Crystal  Symmetry  Theory  Electron density of states mass [m_e]
Ca2SiAg2Sn3Te4Se4  P-1, no. 2  ML-r²SCAN+rVV10  0.9
MnCu3Ni10Sn2O18  C2/m, no. 12  ML-r²SCAN+U  4
C9H6AuClN3AsS3  P-1, no. 2  ML-r²SCAN+rVV10  5
BaCuMo2O8  P-1  ML-r2SCAN meta-GGA  12
BiPCl  C2/m, no. 12  ML-r²SCAN+rVV10  0.6
Cs3RbOF2  R-3, no. 148  ML-r²SCAN+rVV10  0.4
Ag7VS6  P213, no. 198  ML-r2SCAN meta-GGA  1.8
LiPt2OsH7  P63/mmc, no. 194  ML-r2SCAN meta-GGA  1.2
ZnMn3Nb2O9  P3c1  ML-r²SCAN+U  1.8
Pb(SO3)2  P21/c, no. 14  ML-r2SCAN meta-GGA  2.1
Zn3Ga3N5  P-1, no. 2  ML-r2SCAN meta-GGA  0.14
Ca2SnWO6  I4/mmm  ML-r²SCAN+U  3